amorphous (ZnO)₀.₆₆(GeO₂)₀.₁₉₆(WO₃)₀.₁₁₃(Al₂O₃)₀.₀₃₁ / ML-r²SCAN with HSE06's shift (remark: a learned potential made the glass; this method failed a lab check) / predicted optical band gap Eg from the Tauc plot: 3.62 eV
amorphous (HfO₂)₀.₅₆₁(Ta₂O₅)₀.₂₅₉(Y₂O₃)₀.₁₈ / ML-r²SCAN with HSE06's shift (remark: a learned potential made the glass; this method failed a lab check) / predicted optical band gap Eg from the Tauc plot: 4.97 eV